Output of a DFT surrogate for known or invented materials

formula, symmetry, case, method, remark, result
rhombohedral In24Al8AsP31, "R3m, rhombohedral", interstitial hydrogen (H(i)), "an ML model of the study of a defect (r²SCAN+rVV10, against HSE06's band edges)", further charges may be stable, "defect formation energy E_f (EF at midgap, most favorable chemical potentials) 1.70 eV"
LiCl·H2O, Cmcm, O vacancy, "an ML model of the study of a defect (r²SCAN, against HSE06's band edges)", further charges may be stable, "defect formation energy E_f (EF at midgap, most favorable chemical potentials) 1.82 eV"
Be2Ge2As3P, C2, "O on P's site, in the growth that favours it most", ML-r²SCAN with HSE06 band edges, further charges may be stable, E_form (EF at midgap) 3.67 eV
orthorhombic NbV3O8, "C222, orthorhombic", "titanium incorporated on the vanadium sublattice (Ti(V)), in the growth that favours it most", ML-r²SCAN with HSE06 band edges, further charges may be stable, E_form (EF at midgap) 0.15 eV
monoclinic AlPO4, "P2/c, monoclinic", interstitial silver (Ag(i)), "an ML model of the study of a defect (r²SCAN, against HSE06's band edges)", further charges may be stable, "defect formation energy E_f (EF at midgap, most favorable chemical potentials) 2.12 eV"
hexagonal CsTlSc2S4, "P-6m2, hexagonal", "phosphorus incorporated on the sulfur sublattice (P(S)), in the growth that favours it most", ML-r²SCAN+rVV10 with HSE06 band edges, further charges may be stable, E_form (EF at midgap) 1.02 eV
hexagonal La3ZnAlS7, "P63, hexagonal", "magnesium incorporated on the aluminum sublattice (Mg(Al)), in the growth that favours it most", ML-r²SCAN with HSE06 band edges, further charges may be stable, E_form (EF at midgap) 0.10 eV
MgSiN2, Pna21, "Yb on Mg's site, in the growth that favours it most", ML-r²SCAN with HSE06 band edges, further charges may be stable, E_form (EF at midgap) 1.20 eV
rhombohedral CdGa4Sb4Se, "R3m, rhombohedral", "carbon incorporated on the antimony sublattice (C(Sb)), in the growth that favours it most", ML-r²SCAN+rVV10 with HSE06 band edges, further charges may be stable, E_form (EF at midgap) 1.76 eV
tetragonal Ba2ZrO4, "I4/mmm, tetragonal", "interstitial oxygen (O(i)), in the growth that favours it most", ML-r²SCAN with HSE06 band edges, further charges may be stable, E_form (EF at midgap) 1.27 eV
orthorhombic TbHoAg2Se4, "Cmm2, orthorhombic", "terbium vacancy (V(Tb)), in the growth that favours it most", ML-r²SCAN with HSE06 band edges, further charges may be stable, E_form (EF at midgap) 0.17 eV
monoclinic Na4EuGe2S6, "C2, monoclinic", "germanium vacancy (V(Ge)), in the growth that favours it most", ML-r²SCAN with HSE06 band edges, further charges may be stable, E_form (EF at midgap) 1.58 eV